## Rh(111)/monolayer Bi2Te3
ML-r2SCAN+rVV10 with HSE06 band edges results
remark: this method failed a lab check
barrier height ΦBn: -0.59 eV

## Ta(111)/monolayer SnS2
ML-r2SCAN+rVV10 with HSE06 band edges results
remark: this method failed a lab check
barrier height ΦBn: 0.77 eV

## Ni3SnAl2 (space group P4/mmm)
ML-r2SCAN results
bulk elastic modulus: 154 GPa

## a-Hf–La–Al–Si–O (17.4 at.% Hf, 7.8 at.% La, 5.7 at.% Al, 4.6 at.% Si and 64.4 at.% O)
ML-r2SCAN+rVV10 results
remark: a learned potential made the glass
density: 6.96 g/cc

## RbBr(100) [Fm-3m]/Cu2O(110) [Pn-3m]
ML-r2SCAN+rVV10 with HSE06 band edges results
band offset VBM(RbBr) − VBM(Cu2O): -2.71 eV

## LaRu2SiC (311) surface (space group Cmcm)
ML-r2SCAN results
surface energy per unit area: 1.67 J m-2

## scandium sesquisulfide (Sc2S3) (space group Fddd), (001) face, from the bulk band edges
ML-r2SCAN results
ionization potential: 5.61 eV

## C2(SO4)3 (space group P-31c)
ML-r2SCAN+U results
remark: without LO-TO splitting
top zone-centre optical mode: 1567 cm-1

## amorphous Si32Sb7Te36Se25
ML-HSE06 results
remark: a learned potential made the glass
estimated bandgap without tail states: 2.06 eV

## ScSb/Ga2AsP(001) Schottky junction
ML-r2SCAN results
interfacial energy: 0.36 J m-2

## CaV4O11 (space group Cmcm)
ML-r2SCAN, quasi-harmonic to first order results
average linear CTE at room temperature (r2SCAN): 11.3 10⁻⁶/K

## Zr3Si2/AlGaN2(000-1) Schottky junction
ML-r2SCAN results
interfacial energy: 0.09 J m-2